| formula | theory | remark | band offset VBM(first layer) − VBM(second layer) [eV] |
|---|---|---|---|
| Si0.09375Ge0.90625/Ge0.96875Sn0.03125 on GaAs(001) | ML-HSE06 + SOC | this method failed a lab check | -0.15 |
| AlAsSb (Sb fraction 0.875)/In0.3125Al0.25Ga0.4375As0.75Sb0.25, strained to InP (001) | ML-HSE06 + SOC | this method failed a lab check | 0.19 |
| In0.125Al0.5625Ga0.3125N/Mg0.125Cd0.25Zn0.625O on Al0.1875Ga0.8125N(10−10) | ML-HSE06 + SOC | this method failed a lab check | -0.31 |
| SiGe (Ge fraction 0.40625)/InAlP (In fraction 0.9375), strained to Si0.625Ge0.375 (001) | ML-HSE06 + SOC | this method failed a lab check | 0.25 |
| In0.125Ga0.875As0.4375P0.5625/SiGe (Ge fraction 0.0625), strained to Ge (110) | ML-HSE06 + SOC | this method failed a lab check | -0.15 |
| AlGaAs (Al fraction 0.8125)/SiGe (Ge fraction 0.65625), strained to Si0.5Ge0.5 (110) | ML-HSE06 + SOC | this method failed a lab check | -0.75 |
| In0.75Al0.25P0.9375Sb0.0625/Zn0.0625Cd0.5625Mg0.375Se on InP0.9375Sb0.0625(110) | ML-HSE06 + SOC | this method failed a lab check | 0.82 |
| AlAsSb (Sb fraction 0.1875)/AlPSb (Sb fraction 0.1875), strained to AlAs (001) | ML-HSE06 + SOC | this method failed a lab check | 0.26 |